Predictions of a model fitted to DFT for known or invented materials (not first-principles results)

We ran ML-r²SCAN on Mo3Cd in contact with a-ZrO2 (remark: a learned potential made the glass; this method failed a lab check) and found that its effective metal work function is 3.95 eV.